trigonal Mg2Ir7 (P-31m) was studied in ML-r2SCAN, quasi-harmonic to first order, where its mean linear thermal expansion at 300 K by r2SCAN equals 7.9 10⁻⁶/K.

Within ML-r2SCAN0, cubic CrHg7Cs16F32 (F-43m) is found to have an energy of formation of -2.49 eV per atom.